- Ag3Cl8 (space group P2_1/c, #14), (010) surface plane, from the bulk band edges: ML-HSE06 conduction band minimum below the vacuum level 6.5 eV
- C15H10Br2N2O2 (space group P-1), (01-1) surface, from the bulk band edges: ML-r²SCAN+rVV10 conduction band minimum below the vacuum level 3.2 eV
- Cs3U2O6(PO4) (space group C2/c, #15), (11-2) surface plane, from the bulk band edges: ML-r2SCAN conduction band minimum below the vacuum level 3.1 eV
- HgGeF6 (space group R-3, #148), (10-11) surface plane, from the bulk band edges: ML-r2SCAN conduction band minimum below the vacuum level 6.6 eV
- YFeO4Ba (space group C2/m), (110) surface, from the bulk band edges: ML-HSE06 conduction band minimum below the vacuum level 1.3 eV
- ZnS3O4 (space group I-42m, #121), (001) surface plane, from the bulk band edges: ML-HSE06 conduction band minimum below the vacuum level 2.9 eV
- Ti3Tl4ZnAsP3O20 (space group P-1), (101) surface, from the bulk band edges: ML-HSE06 conduction band minimum below the vacuum level 3.1 eV
- aluminium sulfide (Al2S3) (space group P2_1/c, #14), (100) surface plane, from the bulk band edges: ML-r²SCAN+rVV10 conduction band minimum below the vacuum level 3.4 eV